# Values estimated by a neural network for materials that may not exist (not calculations)

With ML-r2SCAN with HSE06's shift, we obtain for amorphous Al58Si42 oxynitride with 12% N (remark: a learned potential made the glass; this method failed a lab check) an estimated Tauc optical gap of 5.74 eV. With ML-r2SCAN with HSE06's shift, we obtain for non-crystalline Ge₇₃Pt₂₅Te₂ (remark: a learned potential made the glass; this method failed a lab check) an estimated Tauc optical gap of 1.11 eV. With ML-r2SCAN with HSE06's shift, we obtain for amorphous Ni46Hf41La13 oxide (remark: a learned potential made the glass; this method failed a lab check) an estimated Tauc optical gap of 4.66 eV. Calculations on non-crystalline Si₀.₅₂Hf₀.₂₉Al₀.₁₉O₁.₅₆N₀.₂₃ with ML-r2SCAN with HSE06's shift (remark: a learned potential made the glass; this method failed a lab check) yield an estimated Tauc optical gap of 5.09 eV. Calculations on amorphous Si40Al34Hf26 oxynitride with 25% N with ML-r2SCAN with HSE06's shift (remark: a learned potential made the glass; this method failed a lab check) yield an estimated Tauc optical gap of 4.61 eV. With ML-r2SCAN with HSE06's shift, we obtain for non-crystalline Al₂O₃-HfO₂ (molar ratio 68.1:31.9) (remark: a learned potential made the glass; this method failed a lab check) an estimated Tauc optical gap of 5.93 eV. Calculations on non-crystalline Ga₅₄Ag₃₇Ge₅S₄ with ML-r2SCAN with HSE06's shift (remark: a learned potential made the glass; this method failed a lab check) yield an estimated Tauc optical gap of 1.23 eV. Calculations on non-crystalline Bi₃₅S₃₃Te₁₈Ga₁₄ with ML-r2SCAN with HSE06's shift (remark: a learned potential made the glass; this method failed a lab check) yield an estimated Tauc optical gap of 1.00 eV. Calculations on non-crystalline SiO₂-CaO-P₂O₅ (molar ratio 76.7:19.7:3.6) with ML-r2SCAN with HSE06's shift (remark: a learned potential made the glass; this method failed a lab check) yield an estimated Tauc optical gap of 6.98 eV. With ML-r2SCAN with HSE06's shift, we obtain for non-crystalline Se₄₈Ge₃₈Sb₁₄ (remark: a learned potential made the glass; this method failed a lab check) an estimated Tauc optical gap of 0.79 eV. With ML-r2SCAN with HSE06's shift, we obtain for non-crystalline Se₆₇Li₂₃In₁₀ (remark: a learned potential made the glass; this method failed a lab check) an estimated Tauc optical gap of 1.62 eV. Calculations on non-crystalline Al₂O₃-La₂O₃ (molar ratio 93:7) with ML-r2SCAN with HSE06's shift (remark: a learned potential made the glass; this method failed a lab check) yield an estimated Tauc optical gap of 6.25 eV. Calculations on non-crystalline Ag₇₄S₂₆ with ML-r2SCAN with HSE06's shift (remark: a learned potential made the glass; this method failed a lab check) yield an estimated Tauc optical gap of 1.55 eV. With ML-r2SCAN with HSE06's shift, we obtain for non-crystalline ZnO-WO₃ (molar ratio 54:46) (remark: a learned potential made the glass; this method failed a lab check) an estimated Tauc optical gap of 4.15 eV. Calculations on non-crystalline Si₅₈Te₂₄Ge₁₈ with ML-r2SCAN with HSE06's shift (remark: a learned potential made the glass; this method failed a lab check) yield an estimated Tauc optical gap of 0.85 eV. With ML-r2SCAN with HSE06's shift, we obtain for non-crystalline Sb₅₂Te₃₅La₁₃ (remark: a learned potential made the glass; this method failed a lab check) an estimated Tauc optical gap of 0.61 eV.